Learned estimates of DFT results for materials that may not exist.

When a (01-18) slab of RuCrF6 (ruthenium chromium fluoride) (R-3, #148) is calculated with ML-r²SCAN+U, the surface formation energy is 0.9 J/m2.